{"formula": "R-3m KLaTe2(10-14) on I-42d CuGaSe2(101)", "xc": "ML-r²SCAN+rVV10 with HSE06 band edges", "valence band offset ΔEv (positive if lower in the substrate) [eV]": -0.1}
{"formula": "non-crystalline Y2O3/Al2O3-doped SiO2 (12.5 mol% Y2O3 and 6.5 mol% Al2O3)", "xc": "ML-r²SCAN+rVV10", "remark": "a learned potential made the glass", "energy of formation [eV/atom]": -3.2}
{"formula": "F1 Ge1 H1 Na2 O12 Te3", "sg": "Cm, No. 8", "xc": "ML-r²SCAN+U", "bulk modulus [GPa]": 91}
{"formula": "Nb1 Rh1 Te2", "sg": "P21/c, No. 14", "xc": "ML-r²SCAN+rVV10", "estimated band-gap energy [eV]": 0.0}
{"formula": "a-SiO2/a-HfO2 heterostructure with a ternary oxide interlayer of 75 cation% Ge and 25 cation% W", "xc": "ML-r²SCAN", "remark": "a learned potential made the glass; this method failed a lab check; the HfO2 is largely crystalline", "threshold voltage shift ΔVth [V]": -0.16}
{"formula": "gallium in copper at 750 K", "xc": "ML-r²SCAN", "Gibbs energy of GB segregation [eV]": -0.2}
{"formula": "zinc in silver at 800 K", "xc": "ML-r²SCAN", "Gibbs energy of GB segregation [eV]": -0.1}
{"formula": "Nd6Pd2Ag", "sg": "Immm", "xc": "ML-r²SCAN", "formation energy [eV/atom]": -0.4}
{"formula": "Ag3 Sc4 Zn1", "sg": "P2/m, No. 10", "xc": "ML-r²SCAN", "shear modulus μ [GPa]": 35}
{"formula": "non-crystalline Al0.59Y0.25La0.16OxNy (N/(N+O) = 0.24)", "xc": "ML-r²SCAN+rVV10", "remark": "a learned potential made the glass", "volumetric mass density [g/cm^3]": 4.3}
{"formula": "non-crystalline Al0.84Si0.16OxNy (N/(N+O) = 0.46)", "xc": "ML-r²SCAN", "remark": "a learned potential made the glass", "static dielectric constant": 9}
{"formula": "Ta2Si on a SiGe(110) substrate", "xc": "ML-r²SCAN with HSE06 band edges", "remark": "this method failed a lab check", "electron barrier height [eV]": 0.6}
{"formula": "B36 C1 La3 Si9", "sg": "R3m, No. 160", "case": "neutral B vacancy, B-rich", "xc": "ML-r²SCAN", "formation enthalpy [eV]": 2.8}
{"formula": "YIr2(110) with a VNi3(001) overlayer", "xc": "ML-r²SCAN+rVV10", "remark": "this method failed a lab check", "interface separation energy [J m⁻²]": 5.0}
{"formula": "InCrCl3·2H2O", "sg": "P-1", "xc": "ML-r²SCAN+U", "remark": "without LO-TO splitting", "maximum zone-center phonon frequency (no LO-TO splitting) [cm-1]": 3775}
{"formula": "Cu7 O24 Ru10 Tc1", "sg": "C2/m, No. 12", "xc": "ML-r²SCAN", "bulk modulus [GPa]": 188}
{"formula": "V2AlC on Si(001), with segregated In", "xc": "ML-r²SCAN with HSE06 band edges", "remark": "this method failed a lab check", "electron barrier height [eV]": 0.5}
{"formula": "N1 Ni2", "sg": "Cmcm, No. 63", "xc": "ML-r²SCAN", "shear modulus μ [GPa]": 63}
{"formula": "Mo3Si on 6H-SiC(0001)", "xc": "ML-r²SCAN", "γ_int [J m⁻²]": 2.3}
{"formula": "amorphous Pt43Ta31Hf26 oxide", "xc": "ML-r²SCAN+rVV10", "remark": "a learned potential made the glass", "energy of formation [eV/atom]": -2.5}
{"formula": "Ag1 Cs1 S3 Te1", "sg": "P21/c, No. 14", "xc": "ML-r²SCAN+rVV10", "bulk modulus [GPa]": 20}
{"formula": "Cs5 F3 H2", "sg": "C2/m, No. 12", "xc": "ML-r²SCAN+rVV10", "me* [m0]": 0.8}
{"formula": "Be1 C1 Cl1 Sc1 (10-10)", "sg": "P63mc, No. 186", "xc": "ML-r²SCAN+D4", "surface energy per unit area [J m⁻²]": 1.0}
{"formula": "Bi1 Ga1 In14", "sg": "P4/mmm, No. 123", "xc": "ML-r²SCAN+rVV10", "Drude plasma energy ħΩ_p [eV]": 7.7}
{"formula": "Cu2 Rb1 Ti2", "sg": "Immm, No. 71", "xc": "ML-r²SCAN", "formation energy [eV/atom]": 0.2}
{"formula": "Ta3O6P", "sg": "Pa-3", "xc": "ML-HSE", "formation energy [eV/atom]": -2.5}
{"formula": "Al2 Ba3 Ge2", "sg": "Immm, No. 71", "case": "one aluminum and one germanium atom with their lattice sites swapped, charge: 0", "xc": "ML-r²SCAN", "antisite pair formation energy (nearby sites) [eV]": 0.5}
{"formula": "K6Na3GaSb4", "sg": "P63/mmc", "case": "Mn on Ga's site", "xc": "ML-r²SCAN+rVV10 with HSE06 band edges", "remark": "further charges may be stable", "charge-state transition level (0/−) referenced to the VBM [eV]": 0.8}
{"formula": "Cl3 Li1 Pb3 Si1 Te4 (10-10)", "sg": "P63, No. 173", "xc": "ML-r²SCAN", "surface energy per unit area [J m⁻²]": 0.2}
{"formula": "La3 O7 Ta1", "sg": "Cmcm, No. 63", "case": "substitutional Cu on the Ta site", "xc": "an ML model of the study of a defect (r²SCAN, against HSE06's band edges)", "remark": "further charges may be stable", "mid-gap defect formation energy in the most favourable chemical-potential limit [eV]": 0.0}
{"formula": "Al3 O5 Sr1", "sg": "Cmcm, No. 63", "xc": "ML-r²SCAN", "bulk modulus [GPa]": 124}
{"formula": "GaN/In0.0625Al0.9375N on Al0.5Ga0.5N(0001)", "xc": "ML-HSE06 + SOC", "remark": "this method failed a lab check", "conduction band offset ΔEc (positive if lower in the first layer) [eV]": 1.0}